Surrogate-model predictions

- KSnAs(10-10) covered by 1T'-MoTe2(001): ML-predicted r²SCAN+rVV10 (remark: this method failed a lab check: work of separation) separation work 0.45 J/m2
- ThS2(100) covered by tetragonal GeO2(100): ML-predicted r²SCAN+rVV10 separation work 0.42 J/m2
- Ba3SnO(111) covered by ZrRh3(100): ML-predicted r²SCAN+rVV10 separation work 2.68 J/m2
- Nb3Si(100) covered by Ag(100): ML-predicted r²SCAN+rVV10 separation work 2.54 J/m2
- I4/mcm TiSb2(110) on P3221 SiO2(01-11): ML-predicted r²SCAN+rVV10 (remark: this method failed a lab check: work of separation) separation work 1.29 J/m2
- Pm-3m LaPb3(110) on Fm-3m CsH(110): ML-predicted r²SCAN+rVV10 (remark: this method failed a lab check: work of separation) separation work 0.6 J/m2
- In(101) on SnO2(110) (rutile structure): ML-predicted r²SCAN+rVV10 (remark: this method failed a lab check: a work of adhesion's change between two substrates) ideal work of separation (W_sep) 1.29 J/m2
- Sb2Te2Se(0001) covered by ZrMo2(110): ML-predicted r²SCAN+rVV10 (remark: this method failed a lab check: work of separation) separation work 2.5 J/m2
- R-3c GaF3(10-14) on F-43m GaSb(110): ML-predicted r²SCAN+rVV10 separation work 0.67 J/m2
- Cu2O(111) covered by PtTe2(0001): ML-predicted r²SCAN+rVV10 (remark: this method failed a lab check: work of separation) separation work 0.89 J/m2
- KBiS2(10-14) covered by Be(0001): ML-predicted r²SCAN+rVV10 (remark: this method failed a lab check: work of separation) separation work 0.78 J/m2
- Mo(100) covered by Zr2Si(101): ML-predicted r²SCAN+rVV10 separation work 4.7 J/m2
- Ti2O(10-10) covered by TaO2(101): ML-predicted r²SCAN+rVV10 separation work 3.89 J/m2
- IrP3(100) covered by OsP2(101): ML-predicted r²SCAN+rVV10 separation work 2.49 J/m2
- ZrRu(110) covered by NbPd3(001): ML-predicted r²SCAN+rVV10 separation work 4.35 J/m2
- CsCl(110) covered by Pt5Se4(001): ML-predicted r²SCAN+rVV10 (remark: this method failed a lab check: work of separation) separation work 0.39 J/m2